K2MnO7P2 (space group P2_1/c, no. 14) by ML-PBEsol+U → ε∞ 2.61